Estimates for ideal, clean interfaces

[estimated r2SCAN+rVV10] Na3As(0001)/ZrS2(0001) junction: work of separation per unit area = 0.7 J/m2
[estimated r2SCAN+rVV10] I4/mmm NbGa3(001) on P63mc GaN(11-20) (remark: this method failed a lab check: work of separation): work of separation per unit area = 2.3 J/m2
[estimated r2SCAN+rVV10] Sc(0001)/MnP-type IrSi(011) stack (remark: this method has passed no lab check, and failed one on pairs that react): interface separation energy = 4.6 J/m2
[estimated r2SCAN+rVV10] TiSi(001)/HoRh(110) junction: work of separation per unit area = 2.9 J/m2
[estimated r2SCAN+rVV10] TaN(10-11) (P-6m2)/NaErS2(10-11) junction (remark: this method failed a lab check: work of separation): work of separation per unit area = 1.8 J/m2
[estimated r2SCAN+rVV10] Re(10-10)/Sr2TiO4(001) junction (remark: this method failed a lab check: work of separation): work of separation per unit area = 1.3 J/m2
[estimated r2SCAN+rVV10] Fm-3m LaSe(100) on Pm-3m ThTe(100): work of separation per unit area = 1.5 J/m2
[estimated r2SCAN+rVV10] Pm(0001)/PdGe(111) junction: work of separation per unit area = 3.2 J/m2
[estimated r2SCAN+rVV10] Cmce BaB2Se6(001) on P41212 SiO2(100): work of separation per unit area = 1 J/m2
[estimated r2SCAN+rVV10] Cs(100)/BiOI(001) junction (remark: this method failed a lab check: work of separation): work of separation per unit area = 0.7 J/m2
[estimated r2SCAN+rVV10] R-3m Ba3P2O8(0001) on R-3c AlF3(0001): work of separation per unit area = 0.3 J/m2
[estimated r2SCAN+rVV10] PtCoO2(0001)/RbAgO(110) junction (remark: this method failed a lab check: work of separation): work of separation per unit area = 1.6 J/m2
[estimated r2SCAN+rVV10] I4/mmm In(101) on Fddd RuGa2(111) (remark: this method failed a lab check: work of separation): work of separation per unit area = 1.6 J/m2
[estimated r2SCAN+rVV10] I4/mcm CuAl2(211) on R-3m CuGaO2(01-12) (remark: this method failed a lab check: work of separation): work of separation per unit area = 1.3 J/m2
[estimated r2SCAN+rVV10] CuAu(110)/Ba2SnO4(001) junction (remark: this method failed a lab check: work of separation): work of separation per unit area = 0.8 J/m2
[estimated r2SCAN+rVV10] P6/mmm LaGa2(0001) on Fm-3m Cs2ZrCl6(111) (remark: this method failed a lab check: work of separation): work of separation per unit area = 0.7 J/m2
[estimated r2SCAN+rVV10] Fm-3m SrO(100) on Fddd RuAl2(101): work of separation per unit area = 1 J/m2
[estimated r2SCAN+rVV10] Cmcm ScGe(111) on R-3m CdCl2(0001) (remark: this method failed a lab check: work of separation): work of separation per unit area = 0.3 J/m2
[estimated r2SCAN+rVV10] Mg2Ge(110)/LaFeO3(100) junction: work of separation per unit area = 1.7 J/m2
[estimated r2SCAN+rVV10] Ru(0001) on SrMoO3(110) (cubic perovskite structure) (remark: this method has passed no lab check, and failed one on pairs that react): interface separation energy = 2.3 J/m2
[estimated r2SCAN+rVV10] CoSi2(111)/Sc2C(0001) junction: work of separation per unit area = 3.4 J/m2
[estimated r2SCAN+rVV10] Pt2Ge(11-21)/TaO2(100) junction: work of separation per unit area = 1.4 J/m2
[estimated r2SCAN+rVV10] Zr(10-11)/KSnAs(10-10) junction (remark: this method failed a lab check: work of separation): work of separation per unit area = 2.1 J/m2
[estimated r2SCAN+rVV10] GaGeTe(0001)/As2Te3(100) junction: work of separation per unit area = 0.2 J/m2
[estimated r2SCAN+rVV10] Ti3Al(0001)/NiSb2(010) junction: work of separation per unit area = 2.5 J/m2
[estimated r2SCAN+rVV10] Cr(110)/AcOCl(001) junction (remark: this method failed a lab check: work of separation): work of separation per unit area = 0.7 J/m2
[estimated r2SCAN+rVV10] P63/mmc Ti2AlN(0001) on P63/mmc YSF(0001) (remark: this method failed a lab check: work of separation): work of separation per unit area = 1.4 J/m2
[estimated r2SCAN+rVV10] V3B4(001)/CdBr2(0001) [4H polytype] junction (remark: this method failed a lab check: work of separation): work of separation per unit area = 1 J/m2
[estimated r2SCAN+rVV10] Pd3Sn(111)/YH2(111) junction: work of separation per unit area = 2.2 J/m2
[estimated r2SCAN+rVV10] Os(10-10)/Ba2ZnN2(001) junction (remark: this method failed a lab check: work of separation): work of separation per unit area = 2.9 J/m2
[estimated r2SCAN+rVV10] P4132 Nb3Al2C(100) on Fm-3m HfC(100): work of separation per unit area = 3.3 J/m2
[estimated r2SCAN+rVV10] WN(0001)/tetragonal MoO2(101) junction: work of separation per unit area = 3.7 J/m2